Machine-learning estimates, not calculations

We ran ML-predicted HSE06 on Fe at a C site next to a F interstitial in 4H-SiC and found that its binding energy with the Fermi level at the valence band's top is 0.64 eV.
When a complex of Ta substituting for Hf and an interstitial vanadium atom in m-HfO2 is calculated with estimated DFT-HSE06 (remark: shallow levels aren't counted), the (3+/2+) level relative to the valence band maximum is 2.94 eV.